Estimated by a model fitted to DFT

{"compound": "Fm-3m NbN(100) on R-3m B(01-12)", "method": "ML-r2SCAN+rVV10", "remark": "this method failed a lab check: work of separation", "work of separation (WoS) [J m⁻²]": 2.62}
{"compound": "Pm-3m VRh3(110) on Cc Cu2SiSe3(010)", "method": "ML-r2SCAN+rVV10", "remark": "this method failed a lab check: work of separation", "work of separation (WoS) [J m⁻²]": 3.44}
{"compound": "Pm-3m TiTc(100) on Cmcm ScGe(111)", "method": "ML-r2SCAN+rVV10", "work of separation (WoS) [J m⁻²]": 3.55}
{"compound": "Immm Nb3B4(001) on P63/mcm Hf5Si3(10-10)", "method": "ML-r2SCAN+rVV10", "work of separation (WoS) [J m⁻²]": 4.51}
{"compound": "P63/mmc Mo2GaC(10-10) on P42/mnm TiO2(110)", "method": "ML-r2SCAN+rVV10", "remark": "this method failed a lab check: work of separation", "work of separation (WoS) [J m⁻²]": 1.17}
{"compound": "hexagonal Ru2B3(10-10)/tetragonal GeO2(100)", "method": "ML-r2SCAN+rVV10", "remark": "this method failed a lab check: work of separation", "work of separation (WoS) [J m⁻²]": 1.68}
{"compound": "Ta(110) on BaO(001) (rock salt structure)", "method": "ML-r2SCAN+rVV10", "remark": "this method failed a lab check: a work of adhesion's change between two substrates", "interfacial cleavage energy [J m⁻²]": 1.5}
{"compound": "rhombohedral Ni3Se2(11-20)/zinc-blende AlSb(100)", "method": "ML-r2SCAN+rVV10", "remark": "this method failed a lab check: work of separation", "work of separation (WoS) [J m⁻²]": 2.17}
{"compound": "trigonal CaMg2Bi2(10-11)/hexagonal BeO(11-20)", "method": "ML-r2SCAN+rVV10", "work of separation (WoS) [J m⁻²]": 0.39}
{"compound": "K(110) on NiSi2(111) (fluorite structure)", "method": "ML-r2SCAN+rVV10", "remark": "this method has passed no lab check, and failed one on pairs that react", "interfacial cleavage energy [J m⁻²]": 1.16}
{"compound": "cubic Fe(100)/L12 VRh3(110)", "method": "ML-r2SCAN+rVV10", "work of separation (WoS) [J m⁻²]": 4.45}
{"compound": "body-centered tetragonal In(001)/rhombohedral KErTe2(10-14)", "method": "ML-r2SCAN+rVV10", "remark": "this method failed a lab check: work of separation", "work of separation (WoS) [J m⁻²]": 0.5}
{"compound": "hexagonal LaGa2(0001)/hexagonal Hf(0001)", "method": "ML-r2SCAN+rVV10", "work of separation (WoS) [J m⁻²]": 3.54}
{"compound": "cubic PmPo(100)/monoclinic Y2SiO5(10-1)", "method": "ML-r2SCAN+rVV10", "remark": "this method failed a lab check: work of separation", "work of separation (WoS) [J m⁻²]": 1.09}
{"compound": "fcc Au(110)/cubic K2SnCl6(110)", "method": "ML-r2SCAN+rVV10", "remark": "this method failed a lab check: work of separation", "work of separation (WoS) [J m⁻²]": 0.34}
{"compound": "Fm-3m NiSi2(110) on P63/m Nb3Te4(10-10)", "method": "ML-r2SCAN+rVV10", "work of separation (WoS) [J m⁻²]": 1.59}
{"compound": "I4/mcm Ta2Si(211) on C2/m CuAl(10-1)", "method": "ML-r2SCAN+rVV10", "work of separation (WoS) [J m⁻²]": 3.56}
{"compound": "tetragonal WO3(001)/orthorhombic La2TiO5(100)", "method": "ML-r2SCAN+rVV10", "work of separation (WoS) [J m⁻²]": 1.53}
{"compound": "Fm-3m Co2MnSn(111) on P42/mnm MoO2(100)", "method": "ML-r2SCAN+rVV10", "work of separation (WoS) [J m⁻²]": 2.3}
{"compound": "Ni(001) on a HfO2(001) (tetragonal zirconia type) substrate", "method": "ML-r2SCAN+rVV10", "remark": "this method failed a lab check: a work of adhesion's change between two substrates", "interfacial cleavage energy [J m⁻²]": 1.63}
{"compound": "Pm-3m YMg(110) on I4/mcm Pt3Ge(211)", "method": "ML-r2SCAN+rVV10", "work of separation (WoS) [J m⁻²]": 4.12}
{"compound": "α-Ti3AlC2(0001)/β-Ta2N(0001)", "method": "ML-r2SCAN+rVV10", "work of separation (WoS) [J m⁻²]": 6.16}
{"compound": "SiO2(100) (I-42d)/tetragonal LiOH(001)", "method": "ML-r2SCAN+rVV10", "work of separation (WoS) [J m⁻²]": 0.37}
{"compound": "tetragonal Zr2Ni(110)/trigonal CaO2H2(0001)", "method": "ML-r2SCAN+rVV10", "remark": "this method failed a lab check: work of separation", "work of separation (WoS) [J m⁻²]": 1.15}